Estimated by a model fitted to DFT

1. silicon carbide [#216], interstitial molybdenum diffusion, 3C, net charge +4: ML-predicted HSE06 migration barrier 3.16 eV